Rough figures, taken from calculations and perturbed at random.

In the case of the (v_{O}–v_{O}) defect complex in zircon-type ZrSiO4, the (+/0) charge transition level above the VBM from approximate PBE0 is 4.28 eV.
For a system consisting of migration of the Nb_{Hf}–v_{Hf} pair in polar orthorhombic HfO2 (Pca21, -3 charge state) (remark: The r2SCAN search in the smaller supercell gave a path whose top lies 0.3 eV above this path's highest saddle in that same cell), the approximate r2SCAN meta-GGA highest solute-jump saddle-point energy E_sp is about 2.93 eV.
Result for tetragonal MoO2(100) on top of trirutile-type MgTa2O6(101) (remark: this method failed a lab check: a barrier's change between two metals on one substrate), approximate r2SCAN+rVV10 with HSE06 band edges level, barrier height Φ_Bn: about 2.1 eV.
The approximate HSE06 hybrid DFT value of the association energy for As_{Si} (q = -1) + H_{i} (q = -1) ⇌ (As_{Si}–H_{i}) (q = -2) (positive if bound) for the (H_{i}–As_{Si}) defect complex in α-quartz SiO2 (P3221) is -0.7 eV.
For the (v_{O}–Hf_{In}) defect complex in ZnGaInO4 (P2/m, ordered alloy phase), the metastable (2+/+) charge transition level above the VBM at the approximate r2SCAN meta-GGA level of theory is 1.09 eV.
The approximate r2SCAN meta-GGA value of the (-/2-) charge transition level above the VBM for the (Na_{Zn}–N_{O}) defect complex in ZnO (remark: at or just beyond a band edge in HSE06) is about 1.96 eV.
Density functional theory with approximate HSE06 + spin-orbit coupling puts the VBM of Al0.1875Ga0.8125N relative to Al0.0625Ga0.9375N for the interface of Al0.1875Ga0.8125N with Al0.0625Ga0.9375N, (0001) orientation, at the in-plane lattice constant of GaN (remark: this method failed a lab check: barrier for holes) at -0.16 eV.
